- O12 Rh2 Se4 Sr1 (#10): ML-DD-r2SCANH with spin-orbit coupling predicted bandgap energy 3.85 eV
- AmGaWO6 (Pna21): ML-DD-r2SCANH with spin-orbit coupling predicted bandgap energy 3.16 eV